Surrogate-model predictions

Calculations on the CuZn (110)–YVO4 (110) interface with surrogate r2SCAN+rVV10 (remark: this method failed a lab check: a work of adhesion's change between two substrates) yield a work of separation of 0.6 J/m².
Calculations on TiB (101) with a Ga (001) overlayer with surrogate r2SCAN+rVV10 yield a work of separation of 3.4 J/m².
Calculations on BaSe3 (100) with a V (111) overlayer with surrogate r2SCAN+rVV10 (remark: this method failed a lab check: work of separation) yield a work of separation of 4.2 J/m².
Calculations on the Al (111)–Ta-ended tungsten carbide-type TaN (0001) interface with surrogate r2SCAN+rVV10 (remark: this method has passed no lab check, and failed one on pairs that react) yield a work of separation of 4.4 J/m².
With surrogate r2SCAN+rVV10, we obtain for ZrOS (100) with a NbAs (001) overlayer (remark: this method failed a lab check: work of separation) a work of separation of 2.3 J/m².
Calculations on TaMoN (001) with a RuB2 (001) overlayer with surrogate r2SCAN+rVV10 yield a work of separation of 2.3 J/m².
Calculations on Th2N2Te (101) with a BaS3 (101) overlayer with surrogate r2SCAN+rVV10 yield a work of separation of 0.8 J/m².
With surrogate r2SCAN+rVV10, we obtain for F-43m ScAuSn(110) on Fm-3m Mg2Si(110) a work of separation of 2.4 J/m².
Calculations on TlInSe2 (100) with a Ga2Te5 (100) overlayer with surrogate r2SCAN+rVV10 yield a work of separation of 0.5 J/m².
With surrogate r2SCAN+rVV10, we obtain for P63/mcm Hf5Si3(0001) on C2/m TaAs2(20-1) a work of separation of 3 J/m².
Calculations on Cu (111) with a ZrIr3 (111) overlayer with surrogate r2SCAN+rVV10 yield a work of separation of 3.8 J/m².
With surrogate r2SCAN+rVV10, we obtain for AgGaSe2 (103) with a TiAl (001) overlayer (remark: this method failed a lab check: work of separation) a work of separation of 3.2 J/m².